{"formula": "Nb3AuGe3", "sg": "C2/m", "xc": "ML-DFT-r2SCAN", "imaginary part of the interband dielectric function at 5 eV": 12}